Machine-learning estimates, not calculations

tetragonal SrTiO3 (I4/mcm), complex of Lu on the Sr sublattice and one Mn atom in place of a host Sr atom at nearest-neighbour separation by estimated HSE06 => energy lowering upon pairing, Lu_Sr(+1) + Mn_Sr(0) → Lu_Sr–Mn_Sr(+1) -0.07 eV
monoclinic HfO2, interstitial Mn next to a N_i interstitial by surrogate HSE06 => binding energy in the neutral charge state 2.21 eV
zinc-blende GaAs, Sc on the Ga site next to Si at an As site by ML-predicted HSE06 => pair binding energy (Sc_Ga(0) + Si_As(-1) + h⁺ → Sc_Ga–Si_As(0)) 0.04 eV
rutile SnO2, Al on Sn's site next to Re on Sn's site by surrogate HSE06 => binding energy of the 0 complex 0.56 eV